Estimates, from a fitted model

For each compound: ML-estimated Young's modulus [GPa]; ML-estimated Debye temperature [K]
Mo0.0033Ta0.3267Fe0.22Ga0.45 | 240, 361
C5CoHfTaVZr (Fm-3m, No. 225) | 380, 560
ZnP | 120, 380
Cu2GaMn | 110, 300
Ga4O11Sm2Sr2 | 190, 485
Sc0.5Yb1.5C2O7 | 130, 437
AlCo2Cr2 | 230, 508
Au0.3Ti0.7 (P63/mmc, No. 194) | 160, 317
Yb2Dy2Lu2Si6S21 | 67, 282
Na3P0.96As0.04S3O | 32, 288
AlOs0.1Ru0.9 | 280, 476
BCu2Mn | 170, 405
Ni0.3Co1.7B | 290, 556
AlCMo2 | 280, 510
N4SiZn4 (P63mc, No. 186) | 220, 539
CuMo2NdSe8 | 52, 207
YbO2 | 180, 399
C3Ce2Gd3Mo4 | 120, 260
Bi12Ge | 34, 112
Ag3Pb | 60, 164
Br2CGd2 | 52, 209
Sn2.9285Ni1.8495Co0.2Fe0.022 | 140, 292
NdZnNi2Sb2 | 110, 278
CrF9La2 | 90, 354